Neural-network predictions for possibly hypothetical materials (not simulated directly):

[ML-DFT (r2SCAN)] Ti2Ni3P4 (space group Cmce): interband imaginary permittivity ε″ at 3 eV = 14
[ML-DFT (r2SCAN)] MgScSb6Ir2Pd2 (space group Pmc21): interband imaginary permittivity ε″ at 3 eV = 16
[ML-DFT (r2SCAN)] PdGa2 (space group C2/m, #12): interband imaginary permittivity ε″ at 3 eV = 16
[ML-DFT (r2SCAN)] LaCuGeO (space group P4/nmm): interband imaginary permittivity ε″ at 3 eV = 10
[ML-DFT (r2SCAN)] Ca5Mn3Fe2AgPt2 (space group C2/m): interband imaginary permittivity ε″ at 3 eV = 8
[ML-DFT (r2SCAN)] La7Nb7Cu7GeB28 (space group P63/mmc): interband imaginary permittivity ε″ at 3 eV = 14
[ML-DFT (r2SCAN)] Hf3MoZn2 (space group Fd-3m): interband imaginary permittivity ε″ at 3 eV = 18
[ML-DFT (r2SCAN)] BaAu2In2 (space group C2/m, #12): interband imaginary permittivity ε″ at 3 eV = 9
[ML-DFT (r2SCAN)] Ta3Mo2Pd (space group P4/mmm, #123): interband imaginary permittivity ε″ at 3 eV = 19
[ML-DFT (r2SCAN)] Sc2IrPd (space group P4/mmm): interband imaginary permittivity ε″ at 3 eV = 6.6
[ML-r²SCAN+rVV10] GaMoTe2 (space group P1, #1): interband imaginary permittivity ε″ at 3 eV = 16
[ML-DFT (r2SCAN)] Hf4In4Cu12Ag3Au9 (space group P3m1, #156): interband imaginary permittivity ε″ at 3 eV = 12
[ML-DFT (r2SCAN)] IrCu5 (space group Cmmm): interband imaginary permittivity ε″ at 3 eV = 11
[ML-DFT (r2SCAN)] SrHfZr2N4 (space group Imma, #74): interband imaginary permittivity ε″ at 3 eV = 2.4
[ML-DFT (r2SCAN)] Ta2Ni3Si (space group R-3m, #166): interband imaginary permittivity ε″ at 3 eV = 15
[ML-DFT (r2SCAN)] CoPd6Cu5 (space group Immm, #71): interband imaginary permittivity ε″ at 3 eV = 11